Machine-learning estimates, not calculations

4H-SiC (P63mc), Cl on C's site next to Se on Si's site | ML-predicted HSE06 | binding energy (positive if they attract) (Cl_C(-1) + Se_Si(0) → Cl_C–Se_Si(-1)) 1.85 eV
monoclinic HfO2 (P2_1/c, No. 14), Mg(Hf)–Cr(i) center | ML-HSE06 | binding energy (positive if they attract) (Mg_Hf(-2) + Cr_i(-1) → Mg_Hf–Cr_i(-3)) 0.04 eV
diamond cubic Si (Fd-3m), P on Si's site next to interstitial C | ML-estimated HSE06 | binding energy (positive if they attract) (between neutral defects) 0.99 eV
corundum Al2O3, migration of the Ta(Al)–V(Al) pair, -3 charge state | estimated r2SCAN | migration barrier 2.7 eV